Calculated results with some random noise added

One Li atom in place of a host Mg atom and a single Na atom replacing Mg on neighbouring sites in rock-salt MgO was studied in approximate HSE06, where its energy released by the reaction Li_Mg(0) + Na_Mg(0) → Li_Mg–Na_Mg(0) equals 0.3 eV.
Interstitial ruthenium diffusion in BAs (F-43m) (zinc-blende, charge 0, unpaired electrons: 2) was studied in approximate HSE06, where its migration barrier (in all three dimensions) equals 2.38 eV.
A nearest-neighbor pair of N substituting for O and C in place of one O atom in β-Ga2O3 was studied in approximate HSE06, where its binding energy (positive if they attract) (C_O(0) + N_O(-1) → C_O–N_O(-1)) equals 2.31 eV.
S on O's site next to interstitial Cu in monoclinic HfO2 was studied in approximate HSE06 (remark: the host may rearrange around S_O–Cu_i(+8); S_O–Cu_i(+8) may not be converged; the host may rearrange around S_O(+6); S_O(+6) may not be converged; a level of S_O–Cu_i may be missing), where its fixed-charge binding energy for S_O(+6) + Cu_i(+2) → S_O–Cu_i(+8) equals -2.58 eV.
Be on B's site next to C on B's site in h-BN was studied in approximate HSE06, where its thermodynamic charge transition level (0/-1) from the valence band equals 5.37 eV.
Within approximate HSE06, fluorine on the nitrogen site beside carbon replacing a nitrogen atom in alpha-GaN is found to have a transition level above valence band (+2/+1) of 0.14 eV.
Within approximate HSE06, F at a site normally held by O with the Ge vacancy as its nearest neighbour in rutile GeO2 (remark: the host may rearrange around F_O–v_Ge(0); F_O–v_Ge can rearrange into a lower defect; v_Ge(0) can rearrange into a lower defect; the host may rearrange around v_Ge(0); v_Ge can rearrange into a lower defect) is found to have a charge-neutral pair binding energy of 4.09 eV.
Within approximate r2SCAN, the interstitial F atom in Nb (bcc) is found to have a migration energy (in all three dimensions) of 0.02 eV.